Machine-learning estimates, not calculations

bixbyite indium oxide, lutetium-vacancy pair (Lu_In–V_In) / estimated hybrid DFT (HSE06) / binding energy (positive if they attract) (Lu_In(0) + v_In(-3) → Lu_In–v_In(-3)) 0.15 eV
beta-silicon nitride, carbon-scandium pair (C_Si–Sc_Si) / ML-estimated hybrid DFT (HSE06) / binding energy (positive if they attract) (C_Si(+1) + Sc_Si(0) → C_Si–Sc_Si(+1)) 1.27 eV
wurtzite ZnO in P63mc, B on Zn's site next to B on Zn's site / surrogate hybrid DFT (HSE06) / binding energy (positive if they attract) (Fermi level at mid-gap) -0.13 eV
hexagonal gallium nitride, oxygen-titanium pair (O_N–Ti_Ga) / estimated hybrid DFT (HSE06) / binding energy (positive if they attract) (O_N(+1) + Ti_Ga(+1) → O_N–Ti_Ga(+2)) -0.59 eV
4H-silicon carbide, boron-molybdenum pair (B_C–Mo_C) / estimated hybrid DFT (HSE06) / binding energy (positive if they attract) (B_C(-1) + Mo_C(+1) → B_C–Mo_C(0)) 0.78 eV
α-Al2O3 in R-3c, Nb on Al's site next to interstitial N / estimated hybrid DFT (HSE06) / binding energy (positive if they attract) (Nb_Al(-1) + N_i(-1) → Nb_Al–N_i(-2)) 0.48 eV
monoclinic HfO2 in P21/c, Al on Hf's site next to B on Hf's site / estimated hybrid DFT (HSE06) / binding energy (positive if they attract) (Fermi level at mid-gap) 0.32 eV
zinc-blende SiGe, tin-vacancy pair (Sn_Ge–V_Ge), an ordered alloy / ML-estimated hybrid DFT (HSE06) / binding energy (positive if they attract) (between neutral defects) 0.46 eV
β-gallium oxide, chlorine-tungsten pair (Cl_O–W_Ga) / ML-hybrid DFT (HSE06) / binding energy (positive if they attract) (Cl_O(+1) + W_Ga(+3) → Cl_O–W_Ga(+4)) -1.38 eV
wurtzite aluminum nitride, aluminum-zirconium pair (Al_N–Zr_Al) / ML-estimated hybrid DFT (HSE06) / binding energy (positive if they attract) (Al_N(-1) + Zr_Al(0) → Al_N–Zr_Al(-1)) 2.13 eV
c-silicon, chromium-iron pair (Cr_i–Fe_i) / ML-predicted hybrid DFT (HSE06) / binding energy (positive if they attract) (Cr_i(+1) + Fe_i(+1) → Cr_i–Fe_i(+2)) 0.14 eV
monoclinic zirconia, chromium-potassium pair (Cr_i–K_i) / ML-hybrid DFT (HSE06) / binding energy (positive if they attract) (between neutral defects) 0.8 eV
wurtzite BeO in P63mc, Li on Be's site next to Ta on Be's site / surrogate hybrid DFT (HSE06) / binding energy (positive if they attract) (Li_Be(-1) + Ta_Be(0) → Li_Be–Ta_Be(-1)) 0.36 eV
α-quartz silica, rhenium-tin pair (Re_Si–Sn_Si) / estimated hybrid DFT (HSE06) / binding energy (positive if they attract) (Fermi level at the valence band's top) -0.19 eV
HZO in Pc, silver-barium pair (Ag_Zr–Ba_Zr), an ordered alloy / ML-predicted hybrid DFT (HSE06) / binding energy (positive if they attract) (between neutral defects) 1.19 eV
InGaZnO4 in P2/m, Mg on In's site next to interstitial H, an ordered alloy / surrogate hybrid DFT (HSE06) / binding energy (positive if they attract) (between neutral defects) 3.2 eV
ZB indium phosphide, boron-vacancy pair (B_In–V_P) / ML-estimated hybrid DFT (HSE06) / binding energy (positive if they attract) (B_In(0) + v_P(+1) → B_In–v_P(+1)) 0.3 eV
diamond-cubic Ge in Fd-3m, interstitial H next to interstitial Li / ML-hybrid DFT (HSE06) / binding energy (positive if they attract) (H_i(-1) + Li_i(+1) → H_i–Li_i(0)) 0.92 eV
alpha-tin monoxide, lithium-silicon pair (Li_Sn–Si_O) / ML-estimated hybrid DFT (HSE06) / binding energy (positive if they attract) (between neutral defects) 1.28 eV